amorphous Zr0.85Si0.15O2 / ML-r2SCAN+rVV10 (remark: a learned potential made the glass) / formation energy: -3.55 eV/atom